Estimates from a network trained on simulations (not simulated directly).

When LiAlGe2N4 (space group Pmn21) is calculated with ML-r2SCAN, the κ_L (avg., isotopically pure, 300 K, r2SCAN-BTE) is 85 W m-1 K-1.
When Hf₀.₄₂Zr₀.₃₂Al₀.₂Sr₀.₀₆O₀.₁₉₄N₁.₀₉₈ glass is calculated with ML-r2SCAN (remark: a learned potential made the glass), the static k value is 23.
We ran ML-r2SCAN+rVV10 with HSE06 band edges on the cubic ScNiSb(110)/cubic CdSe(110) heterojunction, lattice match 2 and found that its E_v(ScNiSb) - E_v(CdSe) is 1.8 eV.
We ran ML-PBEsol + spin-orbit coupling on Ac₂Nb₃In₄TeO₆ (space group P6₃/mmc, no. 194) and found that its bulk resistivity at room temperature is 52 μΩ cm.
When the (110) facet of FePd₄ (space group I4/m, no. 87) is calculated with ML-RPBE, the RPBE-calculated sulfur adsorption energy ΔE_S* is -1.4 eV.
When 39.3Al₂O₃–39.3Ta₂O₅–21.4MgO glass (mol%) is calculated with ML-r2SCAN+rVV10 (remark: a learned potential made the glass), the dens. is 5.8 g/cm³.
When the (101̄1) facet of TaB₂ (tantalum diboride) (space group P6/mmm, no. 191) is calculated with ML-RPBE, the RPBE-calculated hydrogen adsorption energy ΔE_H* is 0.0 eV.
When 74SiO₂–26TiO₂ glass (mol%) is calculated with ML-r2SCAN+rVV10 (remark: a learned potential made the glass), the dens. is 2.5 g/cm³.